a Cu3Au-type NbIr₃ (111)/tetragonal cadmium diarsenide (110) stack was studied in ML-r2SCAN+rVV10 (remark: this method failed a lab check), where its work of separation equals 2.39 J/m².